# Machine-learning estimates for materials that may not exist

ML-r2SCAN with HSE06 band edges run on V₃Si on GaN (0001̄) (remark: this method failed a lab check) finished: electron barrier = 0.78 eV
ML-rev-vdW-DF2 run on B2OS2 (R-3m) finished: estimated band gap = 2.95 eV
ML-r²SCAN run on amorphous Fe80Ta10W10 (remark: a learned potential made the glass; the modulus is about 15% above a fully relaxed glass's) finished: Young's modulus = 156 GPa
ML-r2SCAN+U, with HSE06's ε∞ run on monoclinic Fe₃YV₄O₁₆ (P2/m) finished: static dielectric constant = 16.2